Estimated by a model fitted to DFT

Task: estimate the estimated r²SCAN+rVV10 result for I41md NbP(001) on I-4 Cu2ZnSnS4(001) (remark: this method failed a lab check: work of separation).
Answer: work of separation 3 J m⁻²

Q: What does estimated r²SCAN+rVV10 give for the Li(110)/Ta2O5(110) interface (remark: this method failed a lab check: a work of adhesion's change between two substrates)?
A: The work of separation is 2.2 J m⁻².

Q: What does estimated r²SCAN+rVV10 give for the Au(111)/LaPO4(001) interface (remark: this method failed a lab check: a work of adhesion's change between two substrates)?
A: The work of separation is 0.6 J m⁻².

Task: estimate the estimated r²SCAN+rVV10 result for orthorhombic Mo2C(101) on top of hexagonal Ru(0001).
Answer: work of separation 4.6 J m⁻²

Task: estimate the estimated r²SCAN+rVV10 result for orthorhombic Co2Si(001) on top of cubic Nb3Pt(100).
Answer: work of separation 4.7 J m⁻²

Q: What does estimated r²SCAN+rVV10 give for CuZn(110) on KBr(001) (rock salt structure) (remark: this method failed a lab check: a work of adhesion's change between two substrates)?
A: The work of separation is 0.4 J m⁻².

Q: What does estimated r²SCAN+rVV10 give for the Sb(0001)/LaAlO3(11−20) interface (remark: this method failed a lab check: a work of adhesion's change between two substrates)?
A: The work of separation is 0.4 J m⁻².

Q: What does estimated r²SCAN+rVV10 give for fcc Cu(111) on top of rhombohedral IrF3(01-12) (remark: this method failed a lab check: work of separation)?
A: The work of separation is 1.6 J m⁻².

Q: What does estimated r²SCAN+rVV10 give for P6/mmm TaB2(10-11) on P-6m2 MoC(10-10)?
A: The work of separation is 3.8 J m⁻².

Q: What does estimated r²SCAN+rVV10 give for Cmc21 Mg2PN3(100) on R-3m MgCN2(11-20)?
A: The work of separation is 0.9 J m⁻².

Task: estimate the estimated r²SCAN+rVV10 result for P-3m1 HfTe2(0001) on Pnma SrCaGe(001) (remark: this method failed a lab check: work of separation).
Answer: work of separation 0.8 J m⁻²

Task: estimate the estimated r²SCAN+rVV10 result for orthorhombic Zr3AlN(001) on top of tetragonal Ta5Si3(211).
Answer: work of separation 3.5 J m⁻²

Q: What does estimated r²SCAN+rVV10 give for D0a TaNi3(100) on top of orthorhombic YGe(010)?
A: The work of separation is 3.3 J m⁻².

Task: estimate the estimated r²SCAN+rVV10 result for rhombohedral B13C2(01-12) on top of orthorhombic PdSi(011).
Answer: work of separation 3 J m⁻²

Task: estimate the estimated r²SCAN+rVV10 result for Fm-3m Co(111) on R-3m CaCN2(01-12) (remark: this method failed a lab check: work of separation).
Answer: work of separation 0.8 J m⁻²

Q: What does estimated r²SCAN+rVV10 give for P63/mmc AlTi4N3(0001) on I4/mmm Pa(101)?
A: The work of separation is 4 J m⁻².

Q: What does estimated r²SCAN+rVV10 give for CsCl-type PrHg(110) on top of perovskite CaSnO3(100) (remark: this method failed a lab check: work of separation)?
A: The work of separation is 2.3 J m⁻².

Q: What does estimated r²SCAN+rVV10 give for hexagonal ZnO(0001)A on top of 6H SiC(0001)A?
A: The work of separation is 5.7 J m⁻².

Q: What does estimated r²SCAN+rVV10 give for hexagonal Ru(0001) on top of tetragonal Hf2Ge(211)?
A: The work of separation is 4.5 J m⁻².

Q: What does estimated r²SCAN+rVV10 give for tetragonal W2B(001) on top of cubic CeO2(110) (remark: this method failed a lab check: work of separation)?
A: The work of separation is 2.7 J m⁻².

Q: What does estimated r²SCAN+rVV10 give for δ-NbN(100) on top of cubic CdSe(100) (remark: this method failed a lab check: work of separation)?
A: The work of separation is 0.9 J m⁻².

Q: What does estimated r²SCAN+rVV10 give for scheelite-type SrZnF4(101) on top of orthorhombic SrGd2O4(001)?
A: The work of separation is 1.4 J m⁻².

Q: What does estimated r²SCAN+rVV10 give for orthorhombic BiF3(100) on top of cubic SrO(100)?
A: The work of separation is 0.9 J m⁻².

Task: estimate the estimated r²SCAN+rVV10 result for orthorhombic Pd7Se4(010) on top of tetragonal Sn(110).
Answer: work of separation 2.2 J m⁻²

Task: estimate the estimated r²SCAN+rVV10 result for Pm-3m MgPd(111) on Pm-3m PdCu3(111).
Answer: work of separation 2.9 J m⁻²

Task: estimate the estimated r²SCAN+rVV10 result for hexagonal NbSe2(0001) on top of cubic Nb3Pt(100).
Answer: work of separation 2.3 J m⁻²

Task: estimate the estimated r²SCAN+rVV10 result for Mg(0001) on YAlO3(100) (orthorhombic perovskite structure) (remark: this method failed a lab check: a work of adhesion's change between two substrates).
Answer: work of separation 1 J m⁻²

Q: What does estimated r²SCAN+rVV10 give for cubic ZrMo2(111) on top of tetragonal MoSi2(110)?
A: The work of separation is 4.7 J m⁻².

Q: What does estimated r²SCAN+rVV10 give for bcc Li(100) on top of hexagonal NbSe2(0001)?
A: The work of separation is 2.2 J m⁻².

Task: estimate the estimated r²SCAN+rVV10 result for SiO2(100) [P41212] on top of orthorhombic Al2TiO5(010).
Answer: work of separation 2 J m⁻²

Task: estimate the estimated r²SCAN+rVV10 result for I4/m Nb5Te4(110) on P-3m1 BaMg2As2(10-11) (remark: this method failed a lab check: work of separation).
Answer: work of separation 0.5 J m⁻²

Task: estimate the estimated r²SCAN+rVV10 result for trigonal SrMg2Bi2(0001) on top of hexagonal K3Sb(0001).
Answer: work of separation 0.6 J m⁻²